Surrogate-model predictions for possibly hypothetical materials:

According to ML-r²SCAN, triclinic Re4Co11 in P-1 has an interband ε2 (3 eV) of 26.
At the ML-r²SCAN level, triclinic Hf3Mn8Mg in P-1 shows a spin polarisation at Fermi level of 0 %.
According to ML-r²SCAN, monoclinic BaSn3S4 in Pm has an estimated least direct gap of 1.0 eV.
According to ML-r²SCAN, hexagonal LaNi6As6 in P6/mmm has a reflectance (633 nm) of 54 %.
According to ML-r²SCAN+rVV10 shifted to the HSE06 gap, triclinic C20H12P2O4Pb in P-1 has a refractive index at 589 nm of 1.9.
At the ML-r²SCAN level, orthorhombic Ce8MnFe3Si8 in Pmm2 shows a size of the spin polarisation at Fermi level of 18 %.
According to ML-r²SCAN, monoclinic Cu3ZrO5 in P2_1/c has a lead of parallel spins over the best other order of -50 meV per magnetic atom.
At the ML-r²SCAN level, amorphous Co56Zr20Fe24 (remark: a learned potential made the glass) shows a mean coordination of 13.
At the ML-r²SCAN+rVV10 level, trigonal Ni2IrTe6 in P-31m shows a resistivity times mean free path along worst axis of 26 ×10⁻¹⁶ Ω m².
According to ML-r²SCAN shifted to the HSE06 gap, orthorhombic IrPS in Pmn2_1 has a refractive index at 589 nm (along c) of 3.8.
According to ML-r²SCAN+rVV10 shifted to the HSE06 gap, triclinic C15H13ClTa2O2 in P-1 has an efficiency of an ideal solar cell 0.5 μm thick by direct absorption of 2 %.
According to ML-r²SCAN, monoclinic Cu3TeSe4 in C2/m has a mean sound speed of 1.8 km/s.